Values estimated by a neural network for materials that may not exist (not calculations):

Calculations on Ga3AlSe4 (space group P63mc) with ML-r²SCAN yield an energy separation ΔE to the next valence band of 0.37 eV. With ML-r2SCAN+rVV10, we obtain for C₂₈Li₁₆N₄O₂S₂ (space group P1̄) an energy separation ΔE to the next valence band of 0.07 eV.